Estimates, from a fitted model

# ML-estimated Young modulus [GPa]; ML-estimated energy of formation [eV/atom]; ML-estimated shear modulus [GPa]
NbCoS = 224, -0.75, 84
SrS2H4Br2 = 22.6, -1.0, 8.9
Ba4Sr3CeAl12O27 = 121, -3.5, 46.8
Zr5Al1.4Si1.6 = 186, -0.73, 73
Ti0.1Ta0.9B = 522, -0.8, 221
MgSi2O5 = 231, -3.1, 90
Gd4Si5O16 = 141, -3.5, 55
TiZrCAs = 258, -1.1, 102